Values estimated by a neural network for known or invented materials (not calculations):

At the ML-r2SCAN meta-GGA level, Sn₂Pd₂Si₂B (No. 12) shows a V/N of 18 Å3/atom.
According to ML-r²SCAN+rVV10, C₁₄H₉O₁₀Se₂Yb (No. 4) has a V/N of 11 Å3/atom.